FrGaS2 (francium gallium sulfide) (space group C2/c, No. 15) by ML-r²SCAN+rVV10 shifted to the HSE06 gap -> lowest photon energy with direct absorption coefficient α_dir ≥ 1 μm⁻¹ 4.3 eV
Ba2 O3 P1 Pa1 (space group Pnma, No. 62) by ML-r²SCAN shifted to the HSE06 gap -> lowest photon energy with direct absorption coefficient α_dir ≥ 1 μm⁻¹ 2.2 eV